Neural-network predictions for known or invented materials (not calculations):

Calculations on the BeZn$_{11}$Mg$_{4}$S$_{16}$(02$\bar{1}$) surface [P1] (from the bulk band edges) with ML-hybrid DFT (HSE06) yield an ionization energy of 6.88 eV.
Calculations on the (100) surface of Ba2LaInS5 [Cmc21] (from the bulk band edges) with ML-r2SCAN+rVV10 yield an ionization energy of 5.10 eV.
Calculations on the (103) surface of Y$_{2}$S$_{3}$ (yttrium sulfide) [Fddd] (from the bulk band edges) with ML-r2SCAN+rVV10 yield an ionization energy of 5.81 eV.
Calculations on the AlZnAgS$_{3}$(010) surface [Cm] (from the bulk band edges) with ML-DFT (r2SCAN) yield an ionization energy of 5.77 eV.